Estimated by a model fitted to DFT

With surrogate r2SCAN+rVV10, we obtain for P2/c ScTaO4(010) on R-3c ScBO3(10-11) a work of separation of 1.42 J/m². With surrogate r2SCAN+rVV10, we obtain for Ni3N(0001) (P6322)/MgSe(100) (Fm-3m) (remark: this method failed a lab check: work of separation) a work of separation of 1.61 J/m². Calculations on GeO2(100) (P42/mnm)/BiF3(100) (Pnma) with surrogate r2SCAN+rVV10 yield a work of separation of 0.87 J/m². Calculations on YbPd(111) (Pm-3m)/CaGa2As2(10-14) (R-3m) with surrogate r2SCAN+rVV10 (remark: this method failed a lab check: work of separation) yield a work of separation of 1.77 J/m².